Estimates, from a fitted model

compound | ML-estimated band gap [eV]
TcS1.22O0.78 (P21/c) 0.66
AgIn3P2Se2 1.00
Zn3Hg2SeO4 1.71
Si0.3Ge0.7O2 5.87
BaSe0.15Te0.85 3.05
NaMgN 2.19
GdCoO3 1.27
Sr3Bi0.9752Sb0.0848N0.97O0.05 0.87
Mn0.8Cu0.2O2 0.98
Fe2Te3O8 2.68
MoS0.49Se1.51 1.65
AlAsCuS4 1.78
K2La2As2S9 2.62
Sn4P4Ru 0.81
Mn0.6TeZn0.4 1.87
CsBr0.9Cl0.1 7.00
CsAs2O6 4.50
LiAgIn2S4 2.44
Na2Pb3Sr0.18C2.82O9F2 4.23
In2Hg4Se7 0.93
Eu0.61Ca0.39Zn2As2 0.95
KAsPbO4 3.90
Au0.8Cu0.2Se 0.60
BaAgPS4 3.26